Estimates, from a fitted model

Exercise 4. Use the fact that the ML-estimated heat of formation of CaHBrO is -2.20 eV/atom.

Ga0.84Sn0.16Pd [P213]? ML-estimated lattice constant is 0.6280 nm.

NaDySe$_{1.2}$S$_{0.8}$ is described by an ML-estimated band gap of 3.26 electron volts.

Al4SnS8 is described by an ML-estimated formation enthalpy of -1.1 eV per atom.

Example 2.3. KMn$_4$P$_2$ has an ML-estimated electrical resistivity of 185 microhm-centimetres.

Under ambient conditions, Pt$_3$Pd$_{12}$B$_5$ has an ML-estimated formation enthalpy of -0.24 eV/atom.

As discussed, the ML-estimated band gap E_g of Cs0.95Rb0.05Cd4Ga5S12 is 3.21 electronvolts.

Students should remember that Ca$_2$FeOs$_{0.18}$Bi$_{0.82}$O$_6$ has an ML-estimated band gap of 1.5 eV.

BaAl$_6$Te$_{10}$ is associated with an ML-estimated direct band-gap energy of 2.53 electron-volts.

Re: ML-estimated lowest direct gap of Mg0.02TiBiIr0.98
It's 1.69 electron volts.

Pr$_3$Rh$_{4.25}$Yb$_{0.75}$O$_{12}$ / ML-estimated band gap / 2.12 eV

Example 2.3. Al$_3$As$_2$O$_2$Sr$_2$ (I4/mmm) has an ML-estimated Debye temperature θ_D of 354 kelvins.